Estimated by a model fitted to DFT

At the ML-predicted DFT-HSE06 level, the (As$_{\mathrm{N}}$ + Sr$_{\mathrm{Ga}}$) complex in GaN (remark: shallow levels aren't counted) shows a (−/0) charge transition level below the CBM of 1.9 eV.
At the ML-predicted DFT-HSE06 level, Li on Hf's site next to Nb on Hf's site in monoclinic HfO2 in P21/c (remark: shallow levels aren't counted) shows a (0/+) charge transition level below the CBM of 4.77 eV.